{"compound": "Fe(OH)Cl", "space_group": "P21/c", "method": "ML-r²SCAN+U+rVV10", "E_f [eV atom⁻¹]": -1.3}